Formula; Space group; Functional; 450 nm reflectance [%]
Ag4 Sr3 Zn2; C2/m, No. 12; ML-r2SCAN; 67.0